Properties predicted by machine learning for materials that may not exist (not first-principles results).

the junction between KNb0.75Ta0.25O3 and SrHf0.25Zr0.75O3, pseudomorphic on BaSn0.5Ge0.5O3(001) was studied in an ML model of a dielectric-dependent hybrid + SOC (remark: this method failed a lab check), where its electron barrier from the first layer into the second equals 2.56 eV. S vacancy in PtSF2 [Pca21] was studied in ML-HSE06 (remark: further charges may be stable), where its transition level above valence band (0/-1) equals 1.56 eV. Ba3FeRhO6 [P321, No. 150] was studied in ML-HSE06, where its estimated band gap equals 2.91 eV. A (100) slab of HgBe2S3 [Fdd2, No. 43] was studied in ML-r2SCAN, where its ionization energy equals 6.42 eV.